Estimated by a model fitted to DFT

hexagonal La2O3, B-on-La substitution as a nearest neighbour of Nb at a site normally held by La by surrogate HSE06 (remark: shallow levels aren't counted) → E(-3/-4) − E_VBM 5.19 eV
zinc-blende ZnSe, Ti_Zn–V_Zn pair in the 0 charge state by ML-predicted r2SCAN → migration barrier 1.49 eV
wurtzite GaN, Na occupying one Ga site paired with interstitial Li at nearest-neighbour distance by ML-HSE06 (remark: shallow levels aren't counted) → E(0/-1) − E_VBM 0.62 eV
wurtzite AlN in P63mc, P on Al's site next to Si on Al's site by ML-HSE06 → equilibrium binding energy at mid-gap -1.13 eV